# Estimates from a network trained on simulations for real and hypothetical materials

Formula & Space group & Functional & Mean linear thermal expansion coefficient at 300 K from r2SCAN [×10⁻⁶ K⁻¹] \\
\hline
ruthenium palladium boride (RuPd$_{15}$B$_8$) & Cm & ML-r2SCAN, quasi-harmonic to first order & 9.6 \\